Surrogate-model predictions

formula & space group & case & method & result \\
\hline
monoclinic HfO2 & - & Nb_Hf substitutional defect with the F_i defect as its nearest neighbour & surrogate HSE06 & binding energy (positive if they attract) (Nb_Hf(+1) + F_i(0) → Nb_Hf–F_i(+1)) -0.02 eV \\
4H-SiC & P63mc & Li_i interstitial beside a Be_i interstitial & estimated HSE06 & defect-pair binding energy for Be_i(0) + Li_i(-1) → Be_i–Li_i(-1) 0.82 eV \\